At the ML-r2SCAN+rVV10 level, rhombohedral RbNdO2(0001) on cubic LiCl(100) shows a shortest distance across the interface of 3.56 Å.
According to ML-r2SCAN+rVV10, tetragonal PbTiO3(100) on PbFCl-type NdSF(001) has a shortest distance across the interface of 2.54 Å.